ML estimates for known or invented materials (not first-principles results):

Within an ML model of a dielectric-dependent hybrid+SOC, the KNbO3/CaZrxTi1−xO3 (x = 0.75) heterojunction, pseudomorphic on LaScO3(001) (remark: this method failed a lab check) is found to have a valence-band edge of KNbO3 above that of CaZr0.75Ti0.25O3 of 0.49 eV. the BaHfxGe1−xO3 (x = 0.5)/KNbO3 heterojunction, pseudomorphic on PbSnO3(001) was studied in an ML model of a dielectric-dependent hybrid+SOC (remark: this method failed a lab check), where its valence-band edge of BaHf0.5Ge0.5O3 above that of KNbO3 equals -0.45 eV. the PbZrxTi1−xO3 (x = 0.25)/CaTiO3 heterojunction, pseudomorphic on PbZr0.25Ti0.75O3(001) was studied in an ML model of a dielectric-dependent hybrid+SOC (remark: this method failed a lab check), where its valence-band edge of PbZr0.25Ti0.75O3 above that of CaTiO3 equals 0.95 eV. Within an ML model of a dielectric-dependent hybrid+SOC, YInO3/BaZr0.5Sn0.5O3 on LaGaO3(001) (remark: this method failed a lab check) is found to have a valence-band edge of YInO3 above that of BaZr0.5Sn0.5O3 of 0.74 eV. Within an ML model of a dielectric-dependent hybrid+SOC, the SrGeO3/CaxPb1−xSnO3 (x = 0.5) heterojunction, pseudomorphic on Sr0.5Pb0.5HfO3(001) (remark: this method failed a lab check) is found to have a valence-band edge of SrGeO3 above that of Ca0.5Pb0.5SnO3 of -0.33 eV. the PbZrO3/KTaO3 heterojunction, pseudomorphic on BiScO3(001) was studied in an ML model of a dielectric-dependent hybrid+SOC (remark: this method failed a lab check), where its valence-band edge of PbZrO3 above that of KTaO3 equals 0.88 eV. Within an ML model of a dielectric-dependent hybrid+SOC, the β-Al1.25In0.25Ga0.5O3/β-Al0.5In0.25Ga1.25O3 heterojunction, pseudomorphic on β-Al0.5Ga1.5O3(010) (remark: this method failed a lab check) is found to have a valence-band edge of β-Al1.25In0.25Ga0.5O3 above that of β-Al0.5In0.25Ga1.25O3 of -0.25 eV. the YAlxSc1−xO3 (x = 0.5)/Ba0.5Ca0.5Sn0.25Ge0.75O3 heterojunction, pseudomorphic on SrTiO3(001) was studied in an ML model of a dielectric-dependent hybrid+SOC (remark: this method failed a lab check), where its valence-band edge of YAl0.5Sc0.5O3 above that of Ba0.5Ca0.5Sn0.25Ge0.75O3 equals 0.23 eV. the LaAlxSc1−xO3 (x = 0.25)/BaxSr1−xGeO3 (x = 0.5) heterojunction, pseudomorphic on CaTiO3(001) was studied in an ML model of a dielectric-dependent hybrid+SOC (remark: this method failed a lab check), where its valence-band edge of LaAl0.25Sc0.75O3 above that of Ba0.5Sr0.5GeO3 equals 0.02 eV. Within an ML model of a dielectric-dependent hybrid+SOC, the β-(AlxGa1−x)2O3 (x = 0.25)/β-AlxIn1−xGaO3 (x = 0.75) heterojunction, pseudomorphic on β-Al0.75In0.25GaO3(001) (remark: this method failed a lab check) is found to have a valence-band edge of β-Al0.5Ga1.5O3 above that of β-Al0.75In0.25GaO3 of 0.06 eV. La0.5Bi0.5InO3/K0.5Na0.5Ta0.5Nb0.5O3 on Ba0.5Sr0.5Sn0.25Ge0.75O3(001) was studied in an ML model of a dielectric-dependent hybrid+SOC (remark: this method failed a lab check), where its valence-band edge of La0.5Bi0.5InO3 above that of K0.5Na0.5Ta0.5Nb0.5O3 equals 0.92 eV. Within an ML model of a dielectric-dependent hybrid+SOC, the β-AlInxGa1−xO3 (x = 0.5)/β-(AlxGa1−x)2O3 (x = 0.75) heterojunction, pseudomorphic on β-Ga2O3(−201) (remark: this method failed a lab check) is found to have a valence-band edge of β-AlIn0.5Ga0.5O3 above that of β-Al1.5Ga0.5O3 of 0.62 eV. the β-Al0.25In0.5Ga1.25O3/β-(AlxIn1−x)2O3 (x = 0.75) heterojunction, pseudomorphic on β-Al0.5Ga1.5O3(001) was studied in an ML model of a dielectric-dependent hybrid+SOC (remark: this method failed a lab check), where its valence-band edge of β-Al0.25In0.5Ga1.25O3 above that of β-Al1.5In0.5O3 equals 0.46 eV. Within an ML model of a dielectric-dependent hybrid+SOC, the BaxPb1−xHfO3 (x = 0.5)/YScO3 heterojunction, pseudomorphic on K0.5Na0.5NbO3(001) (remark: this method failed a lab check) is found to have a valence-band edge of Ba0.5Pb0.5HfO3 above that of YScO3 of 0.45 eV. the LaxBi1−xInO3 (x = 0.5)/SrZrO3 heterojunction, pseudomorphic on CaZrO3(001) was studied in an ML model of a dielectric-dependent hybrid+SOC (remark: this method failed a lab check), where its valence-band edge of La0.5Bi0.5InO3 above that of SrZrO3 equals 1.16 eV. the Ca0.5Pb0.5Zr0.25Ti0.75O3/AgNbO3 heterojunction, pseudomorphic on KTaO3(001) was studied in an ML model of a dielectric-dependent hybrid+SOC (remark: this method failed a lab check), where its valence-band edge of Ca0.5Pb0.5Zr0.25Ti0.75O3 above that of AgNbO3 equals 0.41 eV.